Predictions of a model fitted to DFT for known or invented materials.

At the ML-DFT (r2SCAN) level, the (110) surface of NbMn3C (space group P4/mmm) shows a surface energy γ of 1.87 J m⁻².
According to ML-DFT (r2SCAN), a (001)-oriented monoclinic Nd2FeO5 surface (space group #14) has a surface energy γ of 0.81 J m⁻².
At the ML-r²SCAN+rVV10 level, a (100)-oriented orthorhombic Sr2AlSnS5 surface (space group #36) shows a surface energy γ of 0.65 J m⁻².
According to ML-DFT (r2SCAN), a (310)-oriented tetragonal AlZr4N4 surface (space group #87) has a surface energy γ of 1.49 J m⁻².
At the ML-r²SCAN+rVV10 level, a (10-17)-oriented rhombohedral ScNiB3 surface (space group #166) shows a surface energy γ of 2.43 J m⁻².
At the ML-DFT (r2SCAN) level, a (110)-oriented orthorhombic BaAgO2 surface (space group #63) shows a surface energy γ of 0.59 J m⁻².
According to ML-r²SCAN+rVV10, a (021)-oriented orthorhombic SrLaCuSeS2 surface (space group #63) has a surface energy γ of 0.65 J m⁻².
According to ML-DFT (r2SCAN), the (001) surface of Li3TaVAg3Te8 (space group C2) has a surface energy γ of 0.16 J m⁻².
At the ML-DFT (r2SCAN) level, the (10-13) surface of ThMg2P2 (space group P-3m1) shows a surface energy γ of 0.85 J m⁻².
According to ML-DFT (r2SCAN), a (100)-oriented monoclinic ZnCu surface (space group #11) has a surface energy γ of 1.24 J m⁻².
According to ML-r²SCAN+rVV10, a (010)-oriented orthorhombic Ag3SF2 surface (space group #71) has a surface energy γ of 0.49 J m⁻².
At the ML-DFT (r2SCAN) level, a (102)-oriented tetragonal Ru2Sn3 surface (space group #121) shows a surface energy γ of 1.36 J m⁻².
At the ML-r²SCAN+rVV10 level, a (001)-oriented monoclinic Bi2H surface (space group #12) shows a surface energy γ of 0.26 J m⁻².
According to ML-DFT (r2SCAN), a (105)-oriented tetragonal ZrNb6Al12Si3Pt9 surface (space group #123) has a surface energy γ of 1.91 J m⁻².
At the ML-DFT (r2SCAN) level, a (010)-oriented monoclinic V4SiO8 surface (space group #12) shows a surface energy γ of 1.45 J m⁻².
At the ML-DFT (r2SCAN) level, the (11-2) surface of In2Sc2Hf5O16 (space group C2/m) shows a surface energy γ of 1.04 J m⁻².